{"compound": "orthorhombic Al8CON6", "space_group": "Pmn2_1, No. 31", "system": "iron substitutional on carbon (Fe_C), at the chemical potential limit most favorable to the defect", "method": "ML-r2SCAN with HSE06 band edges", "remark": "further charges may be stable", "ΔHf (EF = E_VBM + Eg/2) [eV]": 3.57}
{"compound": "CaAl2O4", "space_group": "P21/m", "system": "O migration by the vacancy mechanism, charge: -2, path: the easiest", "method": "ML-r2SCAN on a learned potential's paths", "activation energy for migration [eV]": 1.10}